Machine-learning estimates, not calculations

formula & symmetry & system & theory & result \\
\hline
θ-Al2O3 & - & Ca on Al's site next to Re on Al's site & ML-estimated HSE06 & pair binding energy for a Fermi level at the conduction band's bottom -0.34 eV \\
3C-SiC & - & complex of a Be_Si substitution and interstitial lithium & surrogate HSE06 & pair binding energy (Be_Si(-2) + Li_i(+1) → Be_Si–Li_i(-1)) 1.85 eV \\
hexagonal GaN & - & Be_Ga substitutional defect with an extra Mn atom between lattice sites as its nearest neighbour & ML-predicted HSE06 & binding energy (positive if they attract) (Be_Ga(-1) + Mn_i(+3) → Be_Ga–Mn_i(+2)) 2.83 eV \\
2H-MoS2 & - & Hf on Mo's site next to Si on Mo's site & surrogate HSE06 & binding energy with the Fermi level at the conduction band's bottom -1.07 eV \\
rutile SnO2 & P42/mnm & In at a Sn site next to interstitial Fe & ML-predicted HSE06 & binding energy in the neutral charge state 2.89 eV \\
h-BN & - & In on B's site next to Nb on B's site & ML-HSE06 & binding energy for E_F pinned at the valence band's top 0.3 eV \\
monoclinic HfO2 & P21/c & Mn at a site normally held by Hf and the Li interstitial on neighbouring sites & ML-predicted HSE06 & binding energy, neutral complex from neutral partners 4.33 eV \\
wurtzite AlN & P63mc & W in place of one Al atom beside substitutional Mn on the Al sublattice & surrogate HSE06 & binding energy for all-neutral constituents 2.45 eV \\
diamond cubic Si & Fd-3m & Cl interstitial paired with interstitial Na & ML-HSE06 & binding energy (positive if they attract) (between neutral defects) 0.6 eV \\
monoclinic ZrO2 & - & complex of a Cu interstitial and an O atom at an interstitial site & ML-HSE06 & charge-conserving binding energy for Cu_i(+2) + O_i(+1) → Cu_i–O_i(+3) -0.05 eV \\
beta-Si3N4 & - & Lu substituting for Si beside C on the Si site & ML-estimated HSE06 & defect-pair binding energy for C_Si(0) + Lu_Si(-1) → C_Si–Lu_Si(-1) 0.9 eV \\
β-Ga2O3 & C2/m & O vacancy beside Mo at a Ga site & ML-HSE06 & energy gain upon Mo_Ga(+1) + v_O(0) → Mo_Ga–v_O(+1) 0.3 eV \\